Estimates for ideal, clean interfaces

1. P-3m1 Sc2C(01-11) on P6/mmm YB2(10-11): estimated r2SCAN+rVV10 work of separation 2.58 J/m²
2. P21/c Pt5Se4(001) grown on C2/c BiO2(11-1): estimated r2SCAN+rVV10 (remark: this method failed a lab check: work of separation) work of separation 0.63 J/m²
3. Ga(010)/V2O5(001) interface: estimated r2SCAN+rVV10 (remark: this method failed a lab check: a work of adhesion's change between two substrates) work of separation 0.99 J/m²
4. Fe(110)/α-silicon nitride-type Si3N4(0001) interface: estimated r2SCAN+rVV10 (remark: this method failed its lab check) work of separation 2.7 J/m²
5. R-3m Ba3V2O8(01-12) grown on I-42d ZnGeAs2(110): estimated r2SCAN+rVV10 work of separation 0.69 J/m²
6. Pm-3m SrTl(110) on I41/amd CaCrO4(101): estimated r2SCAN+rVV10 (remark: this method failed a lab check: work of separation) work of separation 1.69 J/m²
7. R3m MoS2(0001) on R-3m RbSmO2(0001): estimated r2SCAN+rVV10 work of separation 0.31 J/m²
8. P4/nmm HfSiS(001) grown on I4/mcm CuAl2(110): estimated r2SCAN+rVV10 work of separation 0.61 J/m²